1. Mn2 Nb1(20-1) (C2/m, monoclinic): ML-r2SCAN adsorption energy of NH3 by r2SCAN -1.14 eV
2. Ca1 Ga7 Ni5(130) (Imm2, orthorhombic): ML-RPBE adsorption energy of H by RPBE -0.42 eV
3. Ba1 Se8 Ti6(001) (Cm, monoclinic): ML-RPBE adsorption energy of OH by RPBE -1.62 eV
4. In2 Te5(20-1) (C2/m, monoclinic): ML-RPBE adsorption energy of H by RPBE 1.06 eV
5. Al2 Ge6 Re1 W8(001) (I4mm, tetragonal): ML-RPBE adsorption energy of H by RPBE -0.44 eV
6. Co1 Se5 Y6(10-1) (C2/m, monoclinic): an ML model of the study of adsorption in HSE06+D4 (starting from r2SCAN's structures) adsorption energy of H by HSE06+D4 -0.92 eV
7. Pd8Ge2Fe (C2/m), (51-1) surface: an ML model of the study of adsorption in HSE06 (starting from r2SCAN's structures) adsorption energy of H by HSE06 -0.57 eV
8. P1 Pb1 Ta3(010) (Cmcm, orthorhombic): an ML model of the study of adsorption in HSE06 (starting from r2SCAN's structures) adsorption energy of CO by HSE06 -1.60 eV